Within ML-DFT (PBEsol), the (001) surface of BaHf4Mo3Zn [P4/nmm] is found to have a work function Φ of 2.18 eV. the single-layer WSSe (S side down)/Au(110) interface was studied in ML-r2SCAN+rVV10 with HSE06 band edges (remark: this method failed a lab check), where its φBn equals 0.48 eV.